Estimates, from a fitted model

For each compound: ML-estimated Hill shear modulus [GPa]; ML-estimated bulk modulus [GPa]; ML-estimated mean atomic volume [Å³ per atom]
Al<sub>2</sub>Mg<sub>3</sub>S<sub>12</sub>Si<sub>3</sub>: 32.1 64 19.35
GaSiTa<sub>2</sub>: 98 188 16.22
H<sub>9</sub>N<sub>3</sub>Rb<sub>3</sub>Ta<sub>11</sub>: 51 98 13.65
Os<sub>0.89</sub>Ru<sub>0.11</sub>: 269 398 13.95
Cu<sub>2</sub>GeLi<sub>2</sub>O<sub>5</sub>: 41.0 77 10.80
MnTi: 61 128 14.03
Ca<sub>0.081</sub>Mg<sub>0.069</sub>Al<sub>0.75</sub>Ga<sub>1.9</sub>Fe<sub>2.925</sub>Si<sub>2.25</sub>O<sub>12</sub>: 74 165 10.25
Li<sub>0.968</sub>Ca<sub>0.032</sub>Mg<sub>0.032</sub>Eu<sub>0.968</sub>Si<sub>2</sub>O<sub>6</sub> (C2/c, monoclinic): 52 103 11.73
Mn3Ru: 80 131 13.17
LuIn4Pd: 32.5 77 22.0
Si<sub>0.05</sub>Ge<sub>0.95</sub>S<sub>2</sub>: 15.2 22.6 24.4
CoReZr: 76 220 15.52
Sr<sub>0.82</sub>Ca<sub>0.18</sub>TiO<sub>3</sub>: 106 170 11.80
Si<sub>2</sub>SnTi<sub>3</sub>: 82 130 16.46
Ti3V: 32.0 106 16.57
Ga0.16Cu2Ge0.84Se3: 22.5 50 21.7
Ge<sub>3</sub>OTi<sub>3</sub>: 85 146 14.64
Mn<sub>3</sub>P<sub>2</sub>: 70 105 13.02
Eu<sub>2</sub>Si<sub>2</sub>Zn: 37.8 57 23.8
Cd<sub>2</sub>O (Pn-3m, cubic): 18.5 69 17.45
BaGa<sub>2</sub>Nd<sub>2</sub>O<sub>7</sub>: 73 141 13.39
H<sub>2</sub>Mg<sub>2</sub>O<sub>5</sub>Si: 44.0 70 9.93
HgNi<sub>2</sub>Sb<sub>2</sub>Ti: 46.7 105 18.60
BaH4As2: 11.9 17.6 18.13